According to ML-r²SCAN, the (051) surface of Au3Ga4Al2 (Immm) has a specific surface energy of 0.9 J m⁻². At the ML-r²SCAN level, the AlBeGeN3 (130) surface (Cc) shows a specific surface energy of 2.3 J m⁻².